{"compound": "Ga2Rh4AlCr", "space_group": "P4/mmm", "method": "ML-DFT (r2SCAN)", "mean interband ε2 from 800 to 2500 nm": 30.0}
{"compound": "RhTa9Mg3Sr", "space_group": "P4/nmm", "method": "ML-DFT (r2SCAN)", "mean interband ε2 from 800 to 2500 nm": 42.9}
{"compound": "Zn8La16Ca7Ba", "space_group": "Immm", "method": "ML-DFT (r2SCAN)", "mean interband ε2 from 800 to 2500 nm": 44.6}
{"compound": "Al4GaRu5", "space_group": "P4/mmm", "method": "ML-DFT (r2SCAN)", "mean interband ε2 from 800 to 2500 nm": 6.5}
{"compound": "Bi2Mg2Y", "space_group": "Cmcm", "method": "ML-r2SCAN+rVV10", "mean interband ε2 from 800 to 2500 nm": 24.5}
{"compound": "In4Rh", "space_group": "I4/m", "method": "ML-DFT (r2SCAN)", "mean interband ε2 from 800 to 2500 nm": 42.8}
{"compound": "Ta4HgN6", "space_group": "Cmcm", "method": "ML-DFT (r2SCAN)", "mean interband ε2 from 800 to 2500 nm": 15.0}
{"compound": "Y8BSe4O3", "space_group": "C222", "method": "ML-DFT (r2SCAN)", "mean interband ε2 from 800 to 2500 nm": 16.1}